Estimated by a model fitted to DFT

ML-estimated HSE06 predicts that Fe at a site normally held by Hf immediately neighbouring substitutional Zr on the Hf site in monoclinic HfO2 has a neutral complex dissociation energy of 0.03 eV.